# A fitted model's guesses for known or invented materials

Calculations on a film of hexagonal TiB<sub>2</sub>(0001) on B2 ErMg(100) with ML-r2SCAN+rVV10 (remark: this method failed a lab check) yield an ideal work of separation (W<sub>sep</sub>) of 5.22 J m⁻².
Calculations on a vacant O site (Va<sub>O</sub>) in Ag<sub>3</sub>F<sub>6</sub>Na<sub>3</sub>O<sub>6</sub>W<sub>2</sub> (R-3) with ML-DD-RSH-CAM (remark: further charges may be stable) yield a trap level E<sub>t</sub> − E<sub>v</sub> (-/0) of 4.20 eV.